formula & space group & theory & ν \\
\hline
Mg2In6Ni & P-1 & ML-r2SCAN & 0.372 \\